Approximate values: calculated results with some random noise added.

System: a-HfO2 covered by largely disordered Zr3Cr, interfacial oxygen 4.5 nm⁻² (remark: a learned potential made the glass); functional: approximate r2SCAN meta-GGA; unrelaxed W_sep: about 3.4 J m⁻².
Based on approximate r2SCAN+rVV10 with HSE06 band edges, the VBM of SrHBr relative to InI for the P4/nmm SrHBr (001)/Cmcm InI (010) heterojunction is estimated at about -2.2 eV.
Method: approximate r2SCAN meta-GGA; property: Gibbs free energy of grain boundary segregation; structure: nitrogen in silver at 400 K; value: about -0.15 eV.
In approximate HSE06 with spin–orbit coupling, the VBM of Al0.625Ga0.375As0.125Sb0.875 relative to AlSb associated with the junction between Al0.625Ga0.375As0.125Sb0.875 and AlSb, strained to GaSb (001) is 0.04 eV.
Within approximate r2SCAN+rVV10 with HSE06 band edges, the CBM of TeO2 relative to MgAl2Se4 for a TeO2/MgAl2Se4 van der Waals heterostructure comes to about 0.3 eV.
The approximate r2SCAN (Ansatz, on a learned potential's structure, grain ang: 18, mesh ang: 48, relaxed ang: 10) value of the segregation energy per point defect for the Σ11(113) boundary of rhodium with P solute in interstice 1 is about -0.7 eV.
Note that the approximate r2SCAN+rVV10 work of separation W_sep for I4/mmm In(101) on I-42d AgAlS2(101) (remark: this method failed a lab check: work of separation) is 0.73 J m⁻².
Evaluating the unrelaxed W_sep for a-HfO2 covered by Zr3Ca (remark: a learned potential made the glass) with approximate r2SCAN meta-GGA gives 3.1 J m⁻².
